# Estimates from a network trained on simulations for real and hypothetical materials (not calculations)

Within ML-DFT-r2SCAN, La2Cu2Sn (space group P4/mbm) is found to have a plasma frequency of 3.23 eV.